Surrogate-model predictions

{"compound": "monoclinic HfO2", "space_group": "P21/c", "system": "vacancy of Hf next to interstitial N", "method": "ML-predicted hybrid DFT (HSE06)", "remark": "shallow levels aren't counted", "(3−/5−) thermodynamic transition level above the valence band edge [eV]": 4.25}